Surrogate-model predictions

- titanium hydride (101) [I4/mmm]/phosphorus(010) [Cmce] interface: ML-predicted r2SCAN+rVV10 (remark: this method failed a lab check: work of separation) work of separation per unit area 0.74 J/m²
- Pd(001) on Si2N2O(010) (sinoite structure): ML-predicted r2SCAN+rVV10 (remark: this method failed its lab check) interface separation energy 2.16 J/m²
- magnesium(0001) in contact with rhodium silicide (110): ML-predicted r2SCAN+rVV10 (remark: this method has passed no lab check, and failed one on pairs that react) interface separation energy 2.01 J/m²
- CaAg(010) [Cmcm]/magnesium(0001) [P63/mmc] interface: ML-predicted r2SCAN+rVV10 work of separation per unit area 1.08 J/m²